Predictions of a model fitted to DFT for known or invented materials (not calculations).

crystal & theory & remark & result \\
\hline
a-Ga0.1Si0.34As0.1Se0.11S0.35 & ML-hybrid DFT (HSE06) & a learned potential made the glass & estimated E_g excluding tail states 2.51 eV \\
amorphous Si82Al18 oxynitride with 20% N & ML-DFT (r2SCAN) & a learned potential made the glass & estimated E_g (with band tails) 4.07 eV \\
amorphous Si23Se56Te21 & ML-r2SCAN+D3 & a learned potential made the glass & estimated E_g excluding tail states 1.66 eV \\
a-Si0.52Y0.25Mg0.23O1.65 & ML-hybrid DFT (HSE06) & a learned potential made the glass & estimated E_g (with band tails) 5.64 eV \\